Surrogate-model predictions

[ML-estimated HSE06] 3C-SiC, tin replacing a carbon atom beside a boron atom occupying a carbon site: binding energy for B_C(0) + Sn_C(0) → B_C–Sn_C(0) = 1.05 eV
[estimated r2SCAN] C, Be_i [+2], diamond-cubic: hopping barrier for long-range diffusion = 1.19 eV
[ML-estimated r2SCAN] In2O3 [Ia-3], Pd migration by the interstitial mechanism, bixbyite, charge +1: migration barrier = 0.65 eV
[ML-HSE06] hexagonal La2O3 [P-3m1], nearest-neighbor pair of substitutional Si on the La sublattice and substitutional C on the La sublattice (remark: shallow levels aren't counted): transition level above valence band (-4/-6) = 4.85 eV
[estimated HSE06] 2H-WSe2, O at a site normally held by Se directly beside Al on the W sublattice: charge-conserving binding energy for Al_W(-1) + O_Se(0) → Al_W–O_Se(-1) = 0.45 eV
[ML-estimated r2SCAN] polar orthorhombic HfO2, interstitial N atoms carrying total charge -3: migration barrier = 1.29 eV
[surrogate HSE06] α-quartz SiO2, 1NN complex of the Se_O substitutional defect with P at a site normally held by Si: binding energy, neutral complex from neutral partners = 0.81 eV
[ML-HSE06] TiO2 [I41/amd], interstitial Mn with charge 0, anatase: kinetic barrier to long-range diffusion = 1.02 eV